We used a machine-learned model to estimate what the named method would give for every value below; these are not calculations or measurements. Some random noise has been added.

With the estimated HSE06 functional, the defect binding energy (pair and separate parts all uncharged, positive means bound) for a complex of C substituting for O and substitutional Pd on the Si site at nearest-neighbour separation in α-quartz SiO2 works out to about 3.9 eV.
Applied to vanadium at a site normally held by W paired with the Li-on-W substitution at nearest-neighbour distance in monolayer WSe2, estimated HSE06 gives the pair stabilization energy (energy saved by combining two neutral defects into a neutral complex) as 1.0 eV.
If you need the pair binding energy (neutral charge states, negative if unbound) for the first-neighbour pair formed by the Cr_i defect and an extra Pt atom between lattice sites in SnO2 (P42/mnm), estimated HSE06 gives about 0.93 eV.
[estimated HSE06] The pair binding strength (energy by which the neutral pair lies below its separate neutral constituents) for P occupying one As site next to N on the As sublattice in zinc-blende BAs is about 1.1 eV.
The table lists the estimated HSE06 neutral-state binding energy for BeO containing a single Sb atom replacing O and Sc occupying one Be site as nearest neighbours as 3.7 eV.
Result for the first-neighbour pair formed by the Co adatom and the H-on-Se substitution in monolayer WSe2, estimated HSE06 level, neutral-pair binding energy (positive when the pair is more stable than its separate neutral parts): 2.34 eV.
For the 1NN complex of the P-on-Ga substitution with the Zn_i defect in Ga2O3 (C2/m), the estimated HSE06 binding energy (separated minus paired, all defects neutral) is -0.4 eV.
System: the nearest-neighbour configuration of an empty O lattice site and the Ag_i defect in fluorite CeO2; functional: estimated HSE06; binding energy (cost of moving the two defects far apart, all species neutral): about 0.9 eV.
Next is a single O interstitial with one Hf atom in an interstitial position as its nearest neighbour in CeO2 (Fm-3m), where estimated HSE06 puts the neutral binding energy (referenced to the two isolated neutral defects, positive if pairing is favoured) at 2.2 eV.
In the estimated HSE06 description of N occupying one P site and interstitial Zr in adjacent positions in the zinc-blende GaP lattice, the binding energy (energy released when two neutral defects form a neutral pair) is about 0.8 eV.
For the pairing energy (isolated neutral defects minus neutral pair, positive if bound) for the first-neighbour pair formed by vanadium at an interstitial site and substitutional In on the Ce site in CeO2 (Fm-3m), the estimated HSE06 value is 2.4 eV.
